Estimated by a model fitted to DFT

Within ML-predicted HSE06, Ta on Hf's site next to interstitial Cu in monoclinic HfO2 is found to have a fixed-charge binding energy for Ta_Hf(+1) + Cu_i(+1) → Ta_Hf–Cu_i(+2) of -0.05 eV.